ML estimates for real and hypothetical materials.

Calculations on a Bi₂Te₃(0001)/Ca₄Bi₂O(001) stack with ML-r2SCAN+rVV10 (remark: this method failed a lab check) yield an interface separation energy of 0.45 J/m2.